Ga2Ca4Si (R-3m, No. 166) by ML-r2SCAN -> interband contribution to ε_2 at 2 eV 17
MgPt2Si (I4/mmm) by ML-r2SCAN -> interband contribution to ε_2 at 2 eV 20
TiGa2Pt (P4/mmm) by ML-r2SCAN -> interband contribution to ε_2 at 2 eV 19
KInPbAu4 (Fmm2) by ML-r2SCAN -> interband contribution to ε_2 at 2 eV 18
Li2Fe10Sb3Pt5 (P2/m) by ML-r2SCAN -> interband contribution to ε_2 at 2 eV 19
LaYNi4In2 (Pmm2) by ML-r2SCAN -> interband contribution to ε_2 at 2 eV 18
Au5Ca3 (P-62m, No. 189) by ML-r2SCAN -> interband contribution to ε_2 at 2 eV 12
Al2FePdY (I-4m2, No. 119) by ML-r2SCAN -> interband contribution to ε_2 at 2 eV 16
PdCeGe (Pnma, No. 62) by ML-r2SCAN -> interband contribution to ε_2 at 2 eV 17
Al5Co3 (R-3m, No. 166) by ML-r2SCAN -> interband contribution to ε_2 at 2 eV 14
Ti16Ge3Sb4TeC8 (I4/mmm, No. 139) by ML-r2SCAN -> interband contribution to ε_2 at 2 eV 17
AlMn3 (Cccm, No. 66) by ML-r2SCAN -> interband contribution to ε_2 at 2 eV 19
La6RhPt2 (P-3m1) by ML-r2SCAN -> interband contribution to ε_2 at 2 eV 14
YTa3B4 (Pmm2) by ML-r2SCAN -> interband contribution to ε_2 at 2 eV 19
Bi2ZnZr6 (P-62m, No. 189) by ML-r2SCAN -> interband contribution to ε_2 at 2 eV 18
Pt12Ag2Zn5Mg5 (Immm, No. 71) by ML-r2SCAN -> interband contribution to ε_2 at 2 eV 16
Sr3Pt2In2 (Immm) by ML-r2SCAN -> interband contribution to ε_2 at 2 eV 12
HfCo2SiNi5W (P-3m1, No. 164) by ML-r2SCAN -> interband contribution to ε_2 at 2 eV 25
Hf3Ga2PSe6 (Cm) by ML-r2SCAN -> interband contribution to ε_2 at 2 eV 5.7
AlNiCrTi (Pmmm, No. 47) by ML-r2SCAN -> interband contribution to ε_2 at 2 eV 25
AgRh2Mg2Sc5 (P4/mbm, No. 127) by ML-r2SCAN -> interband contribution to ε_2 at 2 eV 14
Mn4NbP12 (Im-3, No. 204) by ML-r2SCAN -> interband contribution to ε_2 at 2 eV 15
AlAg2Ba6 (Fmmm, No. 69) by ML-r2SCAN -> interband contribution to ε_2 at 2 eV 8
W2Ta3SiB2 (I4cm, No. 108) by ML-r2SCAN -> interband contribution to ε_2 at 2 eV 22
ZrCuTi4 (Cmcm) by ML-r2SCAN -> interband contribution to ε_2 at 2 eV 24
V2Ti2NCl3 (Pm-3m, No. 221) by ML-r2SCAN -> interband contribution to ε_2 at 2 eV 14
Ga2AlMg3Ge3 (Pm, No. 6) by ML-r2SCAN -> interband contribution to ε_2 at 2 eV 33
Er4BaGe3 (Fmmm, No. 69) by ML-r2SCAN -> interband contribution to ε_2 at 2 eV 18
In6PdPt (P4/mmm, No. 123) by ML-r2SCAN -> interband contribution to ε_2 at 2 eV 24
Sc4CaSbAs2 (P4/mmm, No. 123) by ML-r2SCAN -> interband contribution to ε_2 at 2 eV 9
AlZnGe (F-43m) by ML-r2SCAN -> interband contribution to ε_2 at 2 eV 18
V12Au6Ca (R-3m, No. 166) by ML-r2SCAN -> interband contribution to ε_2 at 2 eV 27